{"compound": "Cr2 Ho2 O7", "space_group": "#88", "system": "(Ho_Cr + Cr_Ho) defect complex, charge: 0", "method": "ML-r2SCAN+U", "close anti-site pair energy [eV]": 2.48}
{"compound": "Fm-3m YSb(100) on R-3 La4Ti3O12(0001)", "method": "ML-r2SCAN+rVV10 with HSE06 band edges", "remark": "this method failed a lab check", "n-type SBH [eV]": 0.60}
{"compound": "titanium in nickel at 850 K", "method": "ML-r2SCAN", "grain boundary segregation free energy [eV]": -0.38}
{"compound": "O5 Sr1 Zr2", "space_group": "#63", "method": "ML-r2SCAN+U+rVV10", "compression modulus [GPa]": 139}